formula & space group & functional & η$_{max}$ of an ideal 0.5 μm thick solar cell (direct transitions only) [%] \\
\hline
Ni(NH3)4(SSiN)2 & C2/m & ML-r2SCAN+rVV10 shifted to the HSE06 gap & 0.0 \\
NaYBr4 & I41/a & ML-r2SCAN shifted to the HSE06 gap & 0.0 \\
Cd$_2$Np$_2$K$_2$As$_4$S$_{11}$ & Pnma & ML-r2SCAN+rVV10 shifted to the HSE06 gap & 11.6 \\
VZnF$_4$ & C2/c & ML-r2SCAN+U shifted to the HSE06 gap & 0.9 \\
ZnSiAs$_2$ & I$\bar{4}$2d & ML-r2SCAN shifted to the HSE06 gap & 14.7 \\
C$_{30}$H$_{28}$B$_2$N$_2$O$_4$ & P$\bar{1}$ & ML-r2SCAN+rVV10 shifted to the HSE06 gap & 2.3 \\
RbBaBSe$_3$ & Cmcm & ML-r2SCAN shifted to the HSE06 gap & 3.1 \\
Sn$_{14}$La$_2$Ge$_7$S$_3$O$_{40}$ & Imma & ML-r2SCAN shifted to the HSE06 gap & 14.2 \\
PdSiSe3 & C2/m & ML-r2SCAN shifted to the HSE06 gap+SOC & 19.2 \\
AlTe & R-3m & ML-r2SCAN+rVV10 shifted to the HSE06 gap & 4.6 \\
Na2Hg7P8I6 & C2/m & ML-r2SCAN+rVV10 shifted to the HSE06 gap & 17.9 \\
Rb4V2Se7 & C2/m & ML-r2SCAN+rVV10 shifted to the HSE06 gap & 28.6 \\
Mg6ZnPdO8 & Cmmm & ML-r2SCAN+U shifted to the HSE06 gap & 3.5 \\
SbAsSe$_4$ & P$\bar{1}$ & ML-r2SCAN+rVV10 shifted to the HSE06 gap & 21.4 \\
ordered Zr$_{0.75}$Ti$_{0.25}$O$_2$ & I$\bar{4}$2m & ML-r2SCAN shifted to the HSE06 gap & 0.0 \\
CuInO$_3$ & Ama2 & ML-r2SCAN shifted to the HSE06 gap & 12.8 \\
Cs2LiGdF6 & P21 & ML-r2SCAN shifted to the HSE06 gap & 0.0 \\
KInHg$_2$Cl$_4$ & Cm & ML-r2SCAN+rVV10 shifted to the HSE06 gap & 10.7 \\
CuTbO$_3$ & Pnma & ML-r2SCAN+U shifted to the HSE06 gap & 21.6 \\
SnZnF$_6$ & R$\bar{3}$ & ML-r2SCAN+U shifted to the HSE06 gap & 0.1 \\
KNd2CuS4 & Cmcm & ML-r2SCAN shifted to the HSE06 gap & 12.7 \\
Sr$_2$Rb$_3$F$_7$ & I4/mmm & ML-r2SCAN shifted to the HSE06 gap & 0.0 \\
NaSbSe$_2$ & R$\bar{3}$m & ML-r2SCAN shifted to the HSE06 gap+SOC & 20.3 \\
C$_6$H$_6$Cl$_2$O$_2$ & P2$_1$/c & ML-r2SCAN+rVV10 shifted to the HSE06 gap & 0.0 \\